compound & space group & system & functional & remark & result \\
\hline
C4 Ga4 Sc6 Ti1 V1 & P3m1 & - & ML-DFT-r2SCAN & - & shear elastic modulus 76 GPa \\
Hf3CuGa3 & C2/m & - & ML-DFT-r2SCAN & - & electron-phonon resistivity at 300 K 54 uOhm cm \\
ordered CdGeAs0.5P1.5 & C2 & hydrogen in an interstitial position (H_i) & an ML model of the study of a defect (r²SCAN, against HSE06's band edges) & further charges may be stable & defect formation energy at mid-gap under the most favorable growth conditions 1.3 eV \\
In1 Mg1 O2 & Cmmm & - & ML-DFT-r2SCAN & - & estimated bandgap 0.7 eV \\
Ca/AlP(110) Schottky junction & - & - & ML-DFT-r2SCAN & - & energy per unit interface area -1.8 J m⁻² \\
amorphous W58Sb23Se19 & - & - & ML-r²SCAN+rVV10 & a learned potential made the glass & ΔE_f 0.2 eV/atom \\
Au(001)/rock salt-type CaO(001) & - & - & ML-r²SCAN+rVV10 & this method failed a lab check & reversible work per unit area to separate the interface into two free surfaces 0.9 J m⁻² \\
a-AlSiTaOxNy (Al:Si:Ta = 65:29:6, O:N = 77:23) & - & - & an ML model of a learned potential & - & specific mass 3.3 g/cc \\